Predictions of a model fitted to DFT for possibly hypothetical materials.

With ML-r²SCAN, we obtain for HfPt8 in I4/mmm a Pugh's ratio B/G of 3.02.

Calculations on hexagonal BN(0001) with an In(001) overlayer with ML-r2SCAN+rVV10 with HSE06 band edges (remark: this method failed a lab check) yield a hole injection barrier of 3.01 eV.

Calculations on a Zr2Rh/Si(110) Schottky junction with ML-r2SCAN with HSE06 band edges (remark: this method failed a lab check) yield a hole injection barrier of 0.72 eV.

Calculations on Sc5Rh6Au in Immm with ML-r²SCAN yield a reflectance at the dip of 36.7 %.

Calculations on CdAlGeAs3 in Cc with ML-r2SCAN+rVV10 and r2SCAN yield a stiffness matrix element C33 of 123 GPa.

Calculations on BaHF (barium hydride fluoride) in P4/nmm with ML-r²SCAN yield a highest infrared intensity among the vibrational modes of 1706 km/mol.

Calculations on SrCo2Ga9 in P6/mmm with ML-r²SCAN yield a resistivity × MFP, worst axis of 41.6 ×10⁻¹⁶ Ω m².

Calculations on C16H10N2OS in P-1 with ML-r2SCAN + spin-orbit coupling yield an α (VB spin splitting) of 0.0000 eV Å.

With ML-r2SCAN+rVV10, we obtain for ThN (thorium mononitride) in I4/mmm a Poisson ratio of 0.302.

With ML-r2SCAN+U and HSE06, we obtain for SrAl2(Nb2O7)2 in P-1 a total IR intensity of 21388 km/mol.

Calculations on CdCa2MoO6 in R-3 with ML-r²SCAN yield an incompressibility K of 122 GPa.

With ML-r2SCAN+rVV10, we obtain for NaBr(100) deposited on Cu(100), fit 4 a minimum distance across the interface d_min of 2.70 Å.

With ML-r²SCAN, we obtain for Mg8NbGa2 in C2/m an interband contribution to ε_2 at 0.75 eV of 48.9.

With ML-r²SCAN, we obtain for Pt5Ge in Cmmm a root-mean-square Fermi velocity of 3.41 ×10⁵ m/s.

Calculations on Ra2AgClO6 in Fm-3m with ML-r2SCAN + spin-orbit coupling yield a valence-band spin-splitting energy of 0.00 meV.

Calculations on Y6CuGa5 in Cmmm with ML-r²SCAN yield a reflectivity at 633 nm of 58.1 %.

With ML-r²SCAN, we obtain for CuAl2AsN4 in I-4 a theoretical density of 4.84 g/cm^3.

Calculations on a neutral N vacancy in SmLiN2 in Pnma with ML-r²SCAN (remark: 4f moments left out) yield a change in net spin moment caused by a single vacancy of 0.292 μB.

With ML-r²SCAN, we obtain for ZnZr6N4 in P6_3/mmc a Pugh's ratio B/G of 1.85.

With ML-HSE, we obtain for Mg2HfS4 in Cmmm a predicted direct band gap with SOC of 2.50 eV.

Calculations on Cl on S's site in SiSeS in Cmmm (in the growth that favours it most) with ML-r2SCAN+rVV10 with HSE06 band edges (remark: further charges may be stable) yield a formation energy at the VBM for charge state 0 of 1.61 eV.

Calculations on Rb3AsOSe3 in Cm with ML-r²SCAN yield a universal anisotropy index A^U of 0.77.

With ML-r²SCAN, we obtain for NdCoSi2 in Cmcm a ρλ product along the best axis of 10.1 ×10⁻¹⁶ Ω m².

Calculations on Nb8SnGe3Te4 in P63/mmc with ML-LDA yield a DOS(E_F) of 0.517 per eV per atom.